H6K2Ni12O4 (P21/c) / ML-r2SCAN+rVV10 / elastic constant (C44) 27.5 GPa
Bi2GeSe4 (R-3m) / ML-r2SCAN+rVV10 / elastic constant (C44) 23.0 GPa